According to ML-DFT (r2SCAN), Al6GaP2S3 in C2/m has a maximum ρλ over the transport axes of 124 ×10⁻¹⁶ Ω m². According to ML-DFT (r2SCAN), K5Y4Ni in P4/mmm has a maximum ρλ over the transport axes of 131 ×10⁻¹⁶ Ω m². At the ML-DFT (r2SCAN) level, LiNb2CuHg6Au8 in P4/mmm shows a maximum ρλ over the transport axes of 25.5 ×10⁻¹⁶ Ω m². According to ML-DFT (r2SCAN), YCo4Si2 in P42/mnm has a maximum ρλ over the transport axes of 21.0 ×10⁻¹⁶ Ω m². At the ML-DFT (r2SCAN) level, Y2Fe3Si4 in P21/c shows a maximum ρλ over the transport axes of 54 ×10⁻¹⁶ Ω m². At the ML-DFT (r2SCAN) level, NbV6Ag6 in P6/mmm shows a maximum ρλ over the transport axes of 27.4 ×10⁻¹⁶ Ω m². According to ML-r2SCAN+rVV10, La4CuSe3 in Cc has a maximum ρλ over the transport axes of 46.5 ×10⁻¹⁶ Ω m². At the ML-DFT (r2SCAN) level, Th2Pt2Sn in P4/mbm shows a maximum ρλ over the transport axes of 23.5 ×10⁻¹⁶ Ω m². According to ML-DFT (r2SCAN), MgMnFe2C in P4/mmm has a maximum ρλ over the transport axes of 29.4 ×10⁻¹⁶ Ω m². At the ML-DFT (r2SCAN) level, Ca3MgAl6Pt4 in Imm2 shows a maximum ρλ over the transport axes of 28.4 ×10⁻¹⁶ Ω m². At the ML-DFT (r2SCAN) level, WRhIr4 in Cmmm shows a maximum ρλ over the transport axes of 12.8 ×10⁻¹⁶ Ω m². At the ML-DFT (r2SCAN) level, Ti12InPt10Au in C2221 shows a maximum ρλ over the transport axes of 28.1 ×10⁻¹⁶ Ω m².